Estimated by a model fitted to DFT

[ML-estimated r²SCAN+rVV10] cubic NiAl(110) deposited on orthorhombic Au2O3(110) (remark: this method failed a lab check: work of separation): ideal work of separation (W_sep) = 5.2 J m⁻²
[ML-estimated r²SCAN+rVV10] MAX-phase V2GaC(0001) deposited on tetragonal WO3(001) (remark: this method failed a lab check: work of separation): ideal work of separation (W_sep) = 2.3 J m⁻²
[ML-estimated r²SCAN+rVV10] R-3 CaSnO3(01-12) on F-43m InAs(110): ideal work of separation (W_sep) = 0.7 J m⁻²
[ML-estimated r²SCAN+rVV10] rhombohedral Pt3Te4(0001) deposited on orthorhombic IrSi(011): ideal work of separation (W_sep) = 1.1 J m⁻²
[ML-estimated r²SCAN+rVV10] P63/mmc Ru(10-11) on P21/c La2SiO5(100) (remark: this method failed a lab check: work of separation): ideal work of separation (W_sep) = 1.3 J m⁻²
[ML-estimated r²SCAN+rVV10] P63/mmc Tc(10-11) on Pnma TcP3(100) (remark: this method failed a lab check: work of separation): ideal work of separation (W_sep) = 4.1 J m⁻²
[ML-estimated r²SCAN+rVV10] monoclinic TaSb2(10-1) deposited on fcc Pt(100): ideal work of separation (W_sep) = 2.9 J m⁻²
[ML-estimated r²SCAN+rVV10] orthorhombic Y4C5(100) deposited on rock-salt ErAs(100): ideal work of separation (W_sep) = 1.1 J m⁻²
[ML-estimated r²SCAN+rVV10] MnP-type NiSi(111)/Co(0001) interface (remark: this method has passed no lab check, and failed one on pairs that react): separation work = 3.9 J m⁻²
[ML-estimated r²SCAN+rVV10] C-terminated antiperovskite-type Ti3AlC(111)/Pt(001) interface (remark: this method has passed no lab check, and failed one on pairs that react): separation work = 5.5 J m⁻²
[ML-estimated r²SCAN+rVV10] tetragonal CuAl2(110) deposited on trigonal Sc2C(0001): ideal work of separation (W_sep) = 2.7 J m⁻²
[ML-estimated r²SCAN+rVV10] cubic LaPd3(100) deposited on tetragonal Hf2Si(001): ideal work of separation (W_sep) = 4.8 J m⁻²
[ML-estimated r²SCAN+rVV10] rhombohedral LaCuO3(11-20) deposited on hexagonal Ta2GaC(0001): ideal work of separation (W_sep) = 5.6 J m⁻²
[ML-estimated r²SCAN+rVV10] Pt(111) on KCl(110) (rock salt structure) (remark: this method failed a lab check: a work of adhesion's change between two substrates): separation work = 0.6 J m⁻²
[ML-estimated r²SCAN+rVV10] TiO2(001) (brookite type)/NiAl(110) interface (remark: this method failed a lab check: a work of adhesion's change between two substrates): separation work = 1.3 J m⁻²
[ML-estimated r²SCAN+rVV10] rock salt-type VC(001)/Ir(001) interface (remark: this method has passed no lab check, and failed one on pairs that react): separation work = 3.8 J m⁻²
[ML-estimated r²SCAN+rVV10] P63/mmc YSF(10-10) on Fm-3m CaSe(100): ideal work of separation (W_sep) = 0.4 J m⁻²
[ML-estimated r²SCAN+rVV10] Pm-3m TmIn3(110) on P63/mmc Ti(0001): ideal work of separation (W_sep) = 2.9 J m⁻²
[ML-estimated r²SCAN+rVV10] hexagonal GaN(10-10) deposited on rhombohedral RbSmO2(10-14): ideal work of separation (W_sep) = 1 J m⁻²
[ML-estimated r²SCAN+rVV10] L12 VIr3(100) deposited on pyroxene-type BiGaO3(001) (remark: this method failed a lab check: work of separation): ideal work of separation (W_sep) = 2.4 J m⁻²
[ML-estimated r²SCAN+rVV10] fcc Rh(110) deposited on tetragonal BaNb4O6(001): ideal work of separation (W_sep) = 2.1 J m⁻²
[ML-estimated r²SCAN+rVV10] O-terminated delafossite-type PdCoO2(0001)/Sn(100) interface (remark: this method has passed no lab check, and failed one on pairs that react): separation work = 2.6 J m⁻²
[ML-estimated r²SCAN+rVV10] R-3m KErTe2(10-14) on P42/mnm SnO2(110): ideal work of separation (W_sep) = 0.9 J m⁻²
[ML-estimated r²SCAN+rVV10] hexagonal Nb4AlC3(0001) deposited on rhombohedral RbTmO2(10-14) (remark: this method failed a lab check: work of separation): ideal work of separation (W_sep) = 1.4 J m⁻²